* Co2Si3Te3 [R-3]: ML-HSEsol predicted energy band gap 1.20 eV
* C17H16OS [P-1]: ML-HSE06 predicted energy band gap 3.48 eV